These calculated values have been blurred a little, so none is exact.

With exchange and correlation described by approximate r2SCAN+rVV10 with HSE06 band edges, the E_v(K2PtS2) - E_v(CaGe2O5) for Immm K2PtS2(001) on P-1 CaGe2O5(10-1) is 2.7 eV.
Here the binding energy E_b for (P_Si-V_Si)′ from P_Si^{•} + V_Si′′ (isolated defects minus complex) for the vacancy–P complex (V_Si–P_Si) in quartz (silicon dioxide) (P3_221) (remark: P_Si–v_Si(-1) has rearranged away from the named sites; the host may rearrange around P_Si–v_Si(-1); the host may rearrange around v_Si(-2)) is given by approximate PBE0 as about 3.6 eV.
Note on orthorhombic Ca2Ge(100)/monoclinic ZnWO4(010): ideal work of separation (W_sep) with approximate r2SCAN+rVV10 is about 0.73 J m⁻².
We report the approximate hybrid DFT (HSE06) 3D migration barrier for the Al–vacancy pair moving on the Cd sublattice in zinc-blende cadmium telluride (F-43m, charge state -1) as about 1.4 eV.
Property: transition level ε(2+/-) measured down from the CBM; system: the vacancy–Si complex (V_Zn–Si_Ga) in IGZO (InGaZnO4) (P2/m, alloy in an ordered configuration) (remark: the host may rearrange around Si_Ga–v_Zn(+2); a lower state of Si_Ga–v_Zn(+2) may be missing); approximate hybrid DFT (HSE06) value: about 1.67 eV.
If you need the ideal work of separation (W_sep) for cubic BaMoO3(110)/cubic V3Sn(110), approximate r2SCAN+rVV10 gives about 4.0 J m⁻².
For the vacancy–Li complex (V_In–Li_Zn) in IGZO (InGaZnO4) (P2/m, alloy in an ordered configuration) (remark: Li_Zn–v_In(0) can rearrange into a lower defect; the host may rearrange around Li_Zn–v_In(0); Li_Zn–v_In can rearrange into a lower defect; the host may rearrange around v_In(0)), the binding energy E_b for neutral pair from neutral constituents (isolated defects minus complex) expected from approximate hybrid DFT (HSE06) is about 0.86 eV.
In the approximate r2SCAN (Ansatz, unrelaxed) description of substitutional P on Si site 3 of plane 3, with 4 Si nearest neighbors, in sample 2 of an amorphous Co0.50Si0.50 contact to Si, the segregation energy with respect to a bulk site is -0.72 eV.
